- Sc₅RuPd₄ (space group P4/mmm): ML-r²SCAN Drude plasma energy ħΩ_p 5.17 eV
- thortveitite-type Mn₂As₂O₇, (1 1 1)-oriented surface: ML-r²SCAN+U E_surf 0.69 J/m2